Estimated by a model fitted to DFT

According to ML-estimated HSE06, gallium incorporated on the tin sublattice paired with scandium incorporated on the tin sublattice (Ga_Sn–Sc_Sn) in alpha-stannous oxide has a binding energy of the complex for (Ga_Sn-Sc_Sn)^{2-} from Ga_Sn^{1-} + Sc_Sn^{1-} (energy released on pairing) of -0.16 eV.